Properties predicted by machine learning for materials that may not exist

ML-r2SCAN+rVV10, without spin-orbit coupling, over all directions gives Ne (neon) [Fm-3m] a mean electron mass of 0.71 m_e.
ML-r2SCAN+rVV10 predicts that Rb₂Mg₈Be₄TeP₈ [P2₁] has a mean electron mass of 0.56 m_e.